ML estimates for real and hypothetical materials:

Q: What does ML-HSE06 + spin-orbit coupling give for the interface of Cd0.375Mg0.625S0.9375Te0.0625 with Al0.0625Ga0.9375As grown on GaAs(001) (remark: this method failed a lab check)?
A: The E_v(Cd0.375Mg0.625S0.9375Te0.0625) - E_v(Al0.0625Ga0.9375As) is -1.47 eV.